{"compound": "Y3SnSb", "space_group": "R32", "method": "ML-r²SCAN", "plasma frequency [eV]": 1.93}
{"compound": "Ba4ThCu2Rh3Au4", "space_group": "P3m1", "method": "ML-r²SCAN", "plasma energy in r2SCAN [eV]": 2.89}